Estimated by a model fitted to DFT

## diamond, Zr_i, q = +2
surrogate HSE06 results
long-range migration barrier: 2.3 eV

## HfSiO4 (I41/amd), interstitial S atoms in charge state 0, zircon-type
ML-HSE06 results
migration barrier: 0.58 eV

## GaP, Ta atom at an interstitial site with charge +2, zinc-blende
surrogate HSE06 results
migration barrier: 1.83 eV

## HfZrO4, mobile interstitial Sc in the +3 charge state, ordered ferroelectric
estimated r2SCAN results
migration energy: 2.47 eV

## Si (Fd-3m), Ba hopping via vacancies, diamond-cubic, on Si's site, paired with a vacancy of Si, charge -2
estimated r2SCAN results
migration barrier: 2.32 eV

## CoSi2, Cr on Si moving with a neighbouring V_Si, fluorite-type
ML-r2SCAN results
long-range migration barrier: 1.87 eV

## InP (F-43m), Al_i in charge state +1, zinc-blende
ML-estimated HSE06 results
energy barrier for diffusion (excluding formation): 1.23 eV

## Y2O3 (Ia-3), S migration by the vacancy mechanism, bixbyite, on O's site, paired with a vacancy of O, charge -2
estimated r2SCAN results
long-range migration barrier: 3.05 eV